A fitted model's guesses for materials that may not exist.

ML-r2SCAN and HSE06 gives orthorhombic copper molybdate (CuMoO4) [Pnma] a static dielectric constant of 9.

ML-DFT-r2SCAN predicts that K2RaTa2O7 [I4/mmm] has a static dielectric constant of 43.

ML-DFT-r2SCAN predicts that tetragonal Co2 Ge3 S8 [P-421c] has a static dielectric constant of 9.

ML-DFT-r2SCAN predicts that monoclinic Al2 In1 N7 Y4 [P21/c] has a static dielectric constant of 28.

ML-r2SCAN+U and HSE06 gives trigonal F6 Ni1 Sr1 Zn1 [P-31c] a static dielectric constant of 6.5.

ML-HSE06+D3 gives Bi2S5 [I4] a static dielectric constant of 40.

ML-PBEsol+U predicts that cubic Li2 Mo1 Ni3 O7 [Fd-3m] has a static dielectric constant of 13.

ML-r2SCAN+U and HSE06 gives tetragonal Cu1 Hg1 O2 [P41212] a static dielectric constant of 9.

ML-HSEsol predicts that LiZnGaAs2 [P-4m2] has a static dielectric constant of 16.

ML-r2SCAN and r2SCAN+rVV10 gives triclinic ordered MgSnSb1.5P0.5 [P-1] a static dielectric constant of 14.

ML-r2SCAN+U and HSE06 gives tetragonal terbium chromate(V) (TbCrO4) [I4122] a static dielectric constant of 13.

ML-r2SCAN and r2SCAN+rVV10 predicts that KCdAlTe3 [C2/c] has a static dielectric constant of 10.

ML-r2SCAN and r2SCAN+rVV10 gives AlZnSi2S6 [P21] a static dielectric constant of 7.

ML-DFT-r2SCAN predicts that orthorhombic O5 Ra2 Te1 [Pnma] has a static dielectric constant of 17.

ML-r2SCAN and HSE06 predicts that tetragonal Co1 K3 O4 [I-42m] has a static dielectric constant of 7.

ML-r2SCAN and r2SCAN+rVV10 gives triclinic F10 Nb1 P1 [P-1] a static dielectric constant of 4.3.

ML-r2SCAN, with HSE06's ε∞ gives monoclinic ordered Y2Zn0.5Cd1.5O5 [Pc] a static dielectric constant of 16.

ML-r2SCAN and r2SCAN+rVV10 gives InGa4As5 [P21] a static dielectric constant of 14.

ML-DFT-HSE06 predicts that cubic As1 Ba4 In2 O12 Sb1 [Fm-3m] has a static dielectric constant of 19.

ML-DFT-r2SCAN predicts that IrSbTe [P213] has a static dielectric constant of 24.

ML-r2SCAN and r2SCAN+rVV10 predicts that BaLi2Sn3As4Se12 [Pm] has a static dielectric constant of 45.

ML-r2SCAN+U and HSE06 gives monoclinic As2 La1 O8 V1 [C2] a static dielectric constant of 13.

ML-DFT-r2SCAN gives triclinic Al2 S6 Si1 Sr1 [P1] a static dielectric constant of 12.

ML-r2SCAN+U and HSE06 gives La4Zn2AsRhO12 [P-1] a static dielectric constant of 24.